{"compound": "InAlP₂(001) covered by NbO", "method": "ML-r2SCAN with HSE06 band edges", "remark": "this method failed a lab check", "n-type Schottky barrier height [eV]": 1.19}
{"compound": "N-terminated diamond(110) covered by Hf₅Sn₃", "method": "ML-r2SCAN with HSE06 band edges", "remark": "this method failed a lab check", "n-type Schottky barrier height [eV]": 2.59}
{"compound": "ZnO(101̄0) covered by Rh₂Sn", "method": "ML-r2SCAN with HSE06 band edges", "remark": "this method failed a lab check", "n-type Schottky barrier height [eV]": 0.16}
{"compound": "AlN(0001) covered by LaTe", "method": "ML-r2SCAN with HSE06 band edges", "remark": "this method failed a lab check", "n-type Schottky barrier height [eV]": 0.90}
{"compound": "Si(110) covered by AuCu", "method": "ML-r2SCAN with HSE06 band edges", "remark": "this method failed a lab check", "n-type Schottky barrier height [eV]": 0.66}
{"compound": "InAlAs₂(001) covered by LuB₂", "method": "ML-r2SCAN with HSE06 band edges", "remark": "this method failed a lab check", "n-type Schottky barrier height [eV]": 0.40}
{"compound": "Mo2S3 on CdZnTe2(001)", "method": "ML-r2SCAN with HSE06 band edges", "remark": "this method failed a lab check", "n-type Schottky barrier height [eV]": 0.90}
{"compound": "ZnS(110) covered by NbN", "method": "ML-r2SCAN with HSE06 band edges", "remark": "this method failed a lab check", "n-type Schottky barrier height [eV]": 1.40}
{"compound": "CdSe(101̄0) covered by ScAg₄", "method": "ML-r2SCAN with HSE06 band edges", "remark": "this method failed a lab check", "n-type Schottky barrier height [eV]": -0.29}
{"compound": "Cd₂SeTe(001) covered by Ni₂Ge", "method": "ML-r2SCAN with HSE06 band edges", "remark": "this method failed a lab check", "n-type Schottky barrier height [eV]": 0.11}
{"compound": "BP(001) covered by PtSn₂", "method": "ML-r2SCAN with HSE06 band edges", "remark": "this method failed a lab check", "n-type Schottky barrier height [eV]": 1.22}
{"compound": "Fe3Pt on Ge(001)", "method": "ML-r2SCAN with HSE06 band edges", "remark": "this method failed a lab check", "n-type Schottky barrier height [eV]": 0.58}
{"compound": "Ge(001) covered by NiZn", "method": "ML-r2SCAN with HSE06 band edges", "remark": "this method failed a lab check", "n-type Schottky barrier height [eV]": 0.53}
{"compound": "Si(111) covered by HfOs, with interfacial Te", "method": "ML-r2SCAN with HSE06 band edges", "remark": "this method failed a lab check", "n-type Schottky barrier height [eV]": 0.25}
{"compound": "Si(110) covered by Ta₂Ni", "method": "ML-r2SCAN with HSE06 band edges", "remark": "this method failed a lab check", "n-type Schottky barrier height [eV]": 0.49}
{"compound": "BeTe(110) covered by YH₂", "method": "ML-r2SCAN with HSE06 band edges", "remark": "this method failed a lab check", "n-type Schottky barrier height [eV]": 1.24}
{"compound": "Ge(001) covered by Mo₃Ga", "method": "ML-r2SCAN with HSE06 band edges", "remark": "this method failed a lab check", "n-type Schottky barrier height [eV]": 0.57}
{"compound": "TiNi3 on BAs(001)", "method": "ML-r2SCAN with HSE06 band edges", "remark": "this method failed a lab check", "n-type Schottky barrier height [eV]": 1.29}
{"compound": "diamond(110) covered by Pd₂Ge", "method": "ML-r2SCAN with HSE06 band edges", "remark": "this method failed a lab check", "n-type Schottky barrier height [eV]": 4.09}
{"compound": "ZnO(0001) covered by LaPd₃", "method": "ML-r2SCAN with HSE06 band edges", "remark": "this method failed a lab check", "n-type Schottky barrier height [eV]": -0.57}
{"compound": "Si(110) covered by LaPb₃, with interfacial Er", "method": "ML-r2SCAN with HSE06 band edges", "remark": "this method failed a lab check; 4f levels left out", "n-type Schottky barrier height [eV]": 0.51}
{"compound": "GaAs(001) covered by Rh₃Se₈", "method": "ML-r2SCAN with HSE06 band edges", "remark": "this method failed a lab check", "n-type Schottky barrier height [eV]": 0.76}
{"compound": "4H-SiC(0001) covered by OsO₂", "method": "ML-r2SCAN with HSE06 band edges", "remark": "this method failed a lab check", "n-type Schottky barrier height [eV]": 1.75}
{"compound": "ZnO(0001) covered by Yb", "method": "ML-r2SCAN with HSE06 band edges", "remark": "this method failed a lab check", "n-type Schottky barrier height [eV]": -0.05}